Estimates, from a fitted model

# ML-estimated band gap [eV]; ML-estimated formation enthalpy per atom [eV per atom]; ML-estimated shear modulus G [GPa]
Ga6TcS12 2.09, -0.81, 21.0
ZrSi0.3Ge0.7O4 5.97, -3.10, 93
Pb9Hf3Sn2Se19 0.68, -0.73, 19.2
KZrCuTe0.24S2.76 1.28, -1.41, 24.7
BaBeS2 3.84, -1.80, 32.9
F-43m GaAs0.55P0.45 1.95, -0.46, 50
Imma PdPb0.893Zn0.047O2 1.13, -0.91, 28.2
Ni2CsNO3F2 3.12, -1.45, 21.5
LuAgS2 2.56, -1.49, 24.5
KAl0.4Te1.6O6 2.32, -1.60, 45.5
Pnma HoAl0.3Sc0.7O3 5.89, -3.88, 91
CdZn4Se0.98O0.02Te4 1.91, -0.61, 21.8
K3B3H2O7 6.38, -2.27, 16.6
KVCuO4 1.76, -2.00, 25.6
Na2ZnSi0.2Pd0.8O4 1.91, -1.60, 46.8
RbSi3As2S2 1.92, -0.63, 14.9
Sc0.09Ga0.91N 3.45, -0.81, 98
NbLi3Te4 1.81, -0.76, 4.70
Ca6Sn0.85Cu0.15O8 3.28, -3.03, 67
MgHg2ZnTe3.3S0.7 1.08, -0.51, 15.9
Cs4HHgSe4S0.03O0.47 1.77, -0.96, 6.7
Al0.66Mn0.34N 2.82, -1.24, 101
HgSb3Cl16 2.92, -0.80, 5.1
cesium zinc trifluoride (CsZnF3) 7.74, -2.86, 23.0